Learned estimates of DFT results for known or invented materials (not calculations):

Task: estimate the ML-r2SCAN+rVV10 result for the (001) surface of Li4NbB3Pt3 (space group C2/c).
Answer: surface energy per unit area 1.23 J m-2

Task: estimate the ML-DFT-r2SCAN result for the (0001) face of YSb<sub>4</sub>Tl (space group P-6m2).
Answer: surface energy per unit area 0.14 J m-2